Machine-learning estimates, not calculations

{"formula": "Al2O3", "case": "interstitial Ru carrying total charge +3, corundum", "xc": "ML-predicted r2SCAN", "hopping barrier for long-range diffusion [eV]": 4.01}